Compound & Symmetry & Method & Transverse acoustic velocity [km/s] \\
\hline
Ta$_{3}$N$_{2}$S & #164 & ML-r2SCAN & 2.9 \\